Output of a DFT surrogate for materials that may not exist:

Formula & Method & Remark & Density [g/cm³] \\
\hline
amorphous Hf69Si31 oxynitride with 8% N & ML-r²SCAN+rVV10 & a learned potential made the glass & 7.33 \\
Si₀.₇₆Ca₀.₁₂B₀.₁₂O₀.₅₆N₀.₈₄ glass & ML-r²SCAN+rVV10 & a learned potential made the glass & 2.73 \\
Ta₆₃Si₁₃P₂₄ glass (at.%) & ML-r2SCAN & a learned potential made the glass & 12.83 \\
Co₄₈Ti₃₈Zr₁₄ glass (at.%) & ML-r2SCAN & a learned potential made the glass & 6.86 \\